Approximate values: calculated results with some random noise added.

The entry for the AlAsP (P content 81.25%)/Al₀.₀₆₂₅Ga₀.₉₃₇₅P₀.₈₇₅Sb₀.₁₂₅ interface, pseudomorphic on GaAs(001) records the approximate HSE06 + SOC conduction band offset ΔEc (positive if lower in AlAs₀.₁₈₇₅P₀.₈₁₂₅) as about 0.76 eV.
The table lists the approximate HSE06 + SOC conduction band offset ΔEc (positive if lower in In₀.₁₂₅Al₀.₈₇₅As₀.₆₈₇₅P₀.₃₁₂₅) for In0.125Al0.875As0.6875P0.3125/In0.25Ga0.75As on AlP0.625Sb0.375(001) as -0.43 eV.
Based on approximate HSE06 + SOC, the conduction band offset ΔEc (positive if lower in Al₀.₃₇₅Ga₀.₆₂₅As) for the AlGaAs (Al content 37.5%)/InGaAs (In content 12.5%) interface, pseudomorphic on GaAs(110) is estimated at -0.29 eV.
The approximate HSE06 + SOC prediction for the conduction band offset ΔEc (positive if lower in GaAs) of the GaAs/SiGe (Ge content 87.5%) interface, pseudomorphic on GaAs(110) (remark: this method failed a lab check: barrier for electrons) is 0.0 eV.
Method: approximate HSE06 + SOC; property: conduction band offset ΔEc (positive if lower in In₀.₅Ga₀.₅As₀.₉₃₇₅Sb₀.₀₆₂₅); structure: the In₀.₅Ga₀.₅As₀.₉₃₇₅Sb₀.₀₆₂₅/Al₀.₆₂₅Ga₀.₃₇₅As₀.₃₁₂₅Sb₀.₆₈₇₅ interface, pseudomorphic on In₀.₆₈₇₅Al₀.₃₁₂₅As(001); value: 1.2 eV.
Note that the approximate HSE06 + SOC conduction band offset ΔEc (positive if lower in CdSe) for CdSe/In0.875Ga0.125As on In0.875Ga0.125As(110) (remark: this method failed a lab check: barrier for electrons) is -0.33 eV.
Property: conduction band offset ΔEc (positive if lower in Al₀.₀₆₂₅Ga₀.₉₃₇₅As₀.₇₅P₀.₂₅); system: Al0.0625Ga0.9375As0.75P0.25/AlAs0.5625P0.4375 on GaAs(001); approximate HSE06 + SOC value: -0.1 eV.
In the approximate dielectric-dependent hybrid + SOC description of the Sr₀.₅Pb₀.₅TiO₃/KNb₀.₇₅Sb₀.₂₅O₃ interface, pseudomorphic on SrTiO₃(001) (remark: this method failed a lab check: barrier for electrons), the conduction band offset ΔEc (positive if lower in Sr₀.₅Pb₀.₅TiO₃) is -0.74 eV.
As for the Ba₀.₅Pb₀.₅Zr₀.₂₅Hf₀.₇₅O₃/SrHfO₃ interface, pseudomorphic on SrHfO₃(001) (remark: this method failed a lab check: barrier for electrons), the conduction band offset ΔEc (positive if lower in Ba₀.₅Pb₀.₅Zr₀.₂₅Hf₀.₇₅O₃) with approximate dielectric-dependent hybrid + SOC comes out at 1.39 eV.
As for In0.4375Ga0.5625P/Al0.875Ga0.125As0.9375P0.0625 on GaAs(110), the conduction band offset ΔEc (positive if lower in In₀.₄₃₇₅Ga₀.₅₆₂₅P) with approximate HSE06 + SOC comes out at about -0.05 eV.
Approximate HSE06 + SOC predicts the conduction band offset ΔEc (positive if lower in InAs) for InAs/Al0.25Ga0.75Sb on In0.125Ga0.875Sb(001) to be 1.03 eV.
The approximate HSE06 + SOC result for the conduction band offset ΔEc (positive if lower in In₀.₂₅Al₀.₇₅As₀.₃₇₅P₀.₆₂₅) of the In₀.₂₅Al₀.₇₅As₀.₃₇₅P₀.₆₂₅/AlGaAs (Al content 50%) interface, pseudomorphic on In₀.₅₆₂₅Al₀.₄₃₇₅P(001) is 0.60 eV.
Applied to the β-(Al₀.₂₅Ga₀.₇₅)₂O₃/β-(Al₀.₆₂₅Ga₀.₃₇₅)₂O₃ interface, pseudomorphic on β-Ga₂O₃(010), approximate dielectric-dependent hybrid + SOC gives the conduction band offset ΔEc (positive if lower in β-Al₀.₅Ga₁.₅O₃) as 0.8 eV.
The table lists the approximate HSE06 + SOC conduction band offset ΔEc (positive if lower in In₀.₃₁₂₅Ga₀.₆₈₇₅As) for the InGaAs (In content 31.25%)/GaPSb (Sb content 87.5%) interface, pseudomorphic on InP(110) as about 0.88 eV.
For the In₀.₂₅Ga₀.₇₅As₀.₁₈₇₅Sb₀.₈₁₂₅/InAs interface, pseudomorphic on InAs(001), the approximate HSE06 + SOC conduction band offset ΔEc (positive if lower in In₀.₂₅Ga₀.₇₅As₀.₁₈₇₅Sb₀.₈₁₂₅) is -0.54 eV.
Entry for the Ge/Si₀.₄₃₇₅Ge₀.₄₃₇₅Sn₀.₁₂₅ interface, pseudomorphic on Ge(001): approximate HSE06 + SOC conduction band offset ΔEc (positive if lower in Ge) = 0.0 eV.
Modelling the Ba₀.₅Pb₀.₅Hf₀.₇₅Ti₀.₂₅O₃/KTaO₃ interface, pseudomorphic on Ba₀.₅Pb₀.₅Hf₀.₇₅Ti₀.₂₅O₃(001) (remark: this method failed a lab check: barrier for electrons) with approximate dielectric-dependent hybrid + SOC, one finds that the conduction band offset ΔEc (positive if lower in Ba₀.₅Pb₀.₅Hf₀.₇₅Ti₀.₂₅O₃) is -0.28 eV.
Q: What is the approximate HSE06 + SOC conduction band offset ΔEc (positive if lower in In₀.₀₆₂₅Al₀.₉₃₇₅As) for the InAlAs (In content 6.25%)/InP interface, pseudomorphic on InP(001)? A: about -0.3 eV.
